According to ML-DFT-r2SCAN, CuSiTi<sub>3</sub> [No. 63] has a DOS at E<sub>F</sub> of 0.64 per eV per atom.